Machine-learning estimates, not calculations

compound & theory & remark & ideal work of separation [J/m²] \\
\hline
film of PdTe$_2$(0001) (P$\bar{3}$m1) on Hf$_2$Ge(211) (I4/mcm) & estimated r2SCAN+rVV10 & - & 1.96 \\
Cmcm CaAg(010) on Pnma Co2Si(001) & estimated r2SCAN+rVV10 & - & 2.28 \\
film of Sr$_2$NI(10$\bar{1}$1) (R$\bar{3}$m) on HfS$_2$(0001) (P$\bar{3}$m1) & estimated r2SCAN+rVV10 & - & 0.26 \\
film of Ti$_3$InN(111) (Pm$\bar{3}$m) on Nb$_2$C(100) (Pnma) & estimated r2SCAN+rVV10 & - & 3.73 \\
Pd(001)/IrO$_2$(101) (rutile structure) & estimated r2SCAN+rVV10 & this method has passed no lab check, and failed one on pairs that react & 2.52 \\
film of ZnS(10$\bar{1}$0) (P6$_3$mc) [4H polytype] on LaCuO$_2$(01$\bar{1}$2) (R$\bar{3}$m) & estimated r2SCAN+rVV10 & - & 0.85 \\
film of Ti$_3$AlN(110) (Pm$\bar{3}$m) on Sr$_2$Nb$_2$O$_7$(010) (Cmc2$_1$) & estimated r2SCAN+rVV10 & this method failed a lab check: work of separation & 3.33 \\
film of Nb$_3$Sn(100) (Pm$\bar{3}$n) on TiSi$_2$(010) (Cmcm) & estimated r2SCAN+rVV10 & - & 3.43 \\
P4/mbm Nb3Si2(110) on P-3m1 Co2AlSi2(0001) & estimated r2SCAN+rVV10 & - & 4.09 \\
film of PtCoO$_2$(0001) (R$\bar{3}$m) on NdPdBi(110) (F$\bar{4}$3m) & estimated r2SCAN+rVV10 & this method failed a lab check: work of separation & 3.95 \\
film of YSi$_2$(001) (I4$_1$/amd) on BaMoO$_3$(100) (Pm$\bar{3}$m) & estimated r2SCAN+rVV10 & - & 2.43 \\
film of CoCr$_2$O$_4$(110) (Fd$\bar{3}$m) on ZrOS(110) (P2$_1$3) & estimated r2SCAN+rVV10 & - & 1.93 \\